# Neural-network predictions for materials that may not exist (not first-principles results)

formula & space group & system & theory & defect formation energy [eV] \\
\hline
Nb4Sb2W9O42 & Cm & neutral O vacancy, O-rich & ML-DFT (r2SCAN) & 1.95 \\
InCu$_{4}$Sn & F$\bar{4}$3m, #216 & neutral point defect V$_\text{Cu}$, Cu-rich & ML-DFT (r2SCAN) & 0.31 \\
Ag$_{3}$Te$_{2}$Pd$_{15}$ & P1, #1 & neutral point defect V$_\text{Ag}$, Ag-rich & ML-DFT (r2SCAN) & 0.96 \\
NaGeVSe$_{3}$ & P2$_{1}$/m, #11 & neutral point defect Vac$_\text{Se}$, Se-rich & ML-r2SCAN+rVV10 & 2.00 \\
RbInH$_{3}$ & P2$_{1}$/c, #14 & neutral point defect V$_\text{In}$, In-rich & ML-r2SCANh & 1.38 \\
Zn4SSe3 & R3m & neutral Se vacancy, Se-rich & ML-r2SCAN+rVV10 & 3.87 \\
NiRh$_{2}$Bi$_{6}$ & P2$_{1}$/c, #14 & neutral point defect V$_\text{Bi}$, Bi-rich & ML-DFT (r2SCAN) & 1.75 \\
C$_{5}$Co$_{3}$ & P6$_{3}$/mcm, #193 & neutral point defect V$_\text{Co}$, Co-rich & ML-DFT (r2SCAN) & 1.30 \\
CuBe$_{2}$BS$_{4}$ & Pmc2$_{1}$, #26 & neutral point defect V$_\text{Cu}$, Cu-rich & ML-DFT (r2SCAN) & 0.94 \\
KLaGeTe$_{4}$ & P2$_{1}$, #4 & neutral point defect V$_\text{Te}$, Te-rich & ML-r2SCAN+rVV10 & 1.11 \\
NaLiAg$_{2}$O$_{2}$ & I4/mmm, #139 & neutral point defect V$_\text{Ag}$, Ag-rich & ML-r2SCAN+U & 1.17 \\
Hf$_{4}$PdAu & P4/mmm, #123 & neutral point defect V$_\text{Pd}$, Pd-rich & ML-DFT (r2SCAN) & 2.32 \\